Estimates, from a fitted model

# ML-estimated lattice contribution to the thermal conductivity [W/(m K)]; ML-estimated formation enthalpy [eV/atom]
Tb2SiS5 (Pbam): 1.57 -1.8
CeGa3: 4.07 -0.59
Mn10.7Ni0.3Si19: 9.0 -0.30
Bi3FeGeTe7: 0.68 -0.18
EuSiSb2: 1.83 -0.59
GeNdTe3: 1.00 -0.9
MnLiTe: 2.32 -0.69
KInO2: 6.2 -1.9
LaNi4Sb12: 2.07 -0.32
ZrCo0.7SbPd0.3: 9.4 -0.8
Ca2Sb2Zn: 1.38 -0.9
GeSSe: 2.84 -0.40
CsCd3Ga5Hg5S16: 0.93 -0.68
FePdPb (F-43m): 1.87 -0.06
Bi2PtZr6: 5.6 -0.65
Yb0.94Fe4Sb11.4665As0.6035: 1.25 -0.20